{"compound": "calcium magnesium oxide (0 0 1) surface", "space_group": "No. 12", "method": "ML-r2SCAN+rVV10", "predicted surface gap [eV]": 3.7}
{"compound": "CsAuS₄ (0 1 0) surface", "space_group": "No. 19", "method": "ML-r2SCAN+rVV10", "predicted surface gap [eV]": 1.7}